ScSe/Ge (111) Schottky junction by ML-r²SCAN -> specific interface energy γi 0.23 J m-2